Machine-learning estimates, not calculations

Q: What does ML-predicted HSE06 give for In on Zn's site next to interstitial Li in wurtzite ZnO?
A: The binding energy with pair and constituents neutral is -0.49 eV.

Q: What does surrogate HSE06 give for a complex of gallium in place of one silicon atom and substitutional lithium on the germanium sublattice in zinc-blende SiGe (F-43m) (an ordered alloy)?
A: The complex binding energy for total charge -2 is 0.04 eV.

Q: What does surrogate HSE06 give for Ba occupying one Zr site in the first coordination shell of Ga substituting for Zr in m-ZrO2?
A: The binding energy (attraction positive) for Ba_Zr(0) + Ga_Zr(-1) → Ba_Zr–Ga_Zr(-1) is 1.66 eV.

Task: estimate the surrogate HSE06 result for the 1NN complex of F at an interstitial site with a single Lu atom replacing Si in silicon.
Answer: binding energy evaluated at the valence band's top 0.97 eV

Q: What does ML-HSE06 give for one Be atom in place of a host Hf atom paired with Mg on the Hf sublattice at nearest-neighbour distance in zircon-type HfSiO4?
A: The complex binding energy for total charge -1 is 1.25 eV.

Task: estimate the surrogate HSE06 result for Al at a site normally held by Zn and a single Cl interstitial on neighbouring sites in ZnTe (F-43m).
Answer: fixed-charge binding energy for Al_Zn(+1) + Cl_i(+1) → Al_Zn–Cl_i(+2) -0.11 eV

Q: What does ML-predicted HSE06 hybrid DFT give for a defect pair of vanadium in an interstitial position and Y substituting for Ge in hexagonal germanium(IV) oxide?
A: The binding energy ((Y_Ge-vanadium_i)⁰ from Y_Ge⁻ + vanadium_i⁺, isolated defects minus complex) is 1.37 eV.

Task: estimate the surrogate HSE06 result for a complex of Zn substituting for Y and Zn replacing an Y atom in bixbyite Y2O3.
Answer: defect-pair binding energy for Zn_Y(-3) + Zn_Y(-1) → Zn_Y–Zn_Y(-4) -0.28 eV

Task: estimate the ML-HSE06 result for the first-neighbour pair formed by the Br_O substitutional defect and an empty O lattice site in rock-salt MgO.
Answer: E_B (neutral) 0.77 eV

Task: estimate the surrogate HSE06 result for the 1NN complex of substitutional Zr on the Ti site with one C atom in place of a host O atom in rutile TiO2 (P42/mnm).
Answer: fixed-charge binding energy for C_O(-2) + Zr_Ti(0) → C_O–Zr_Ti(-2) -0.27 eV

Task: estimate the surrogate HSE06 result for a nearest-neighbor pair of an O interstitial and substitutional Ag on the Ga sublattice in InGaZnO4 (P2/m) (an ordered alloy).
Answer: binding energy (positive if they attract) (Fermi level at mid-gap) 0.61 eV

Task: estimate the ML-HSE06 result for the B_Ti-Fe_i complex in tetragonal SrTiO3.
Answer: binding energy evaluated at the conduction band's bottom 0.59 eV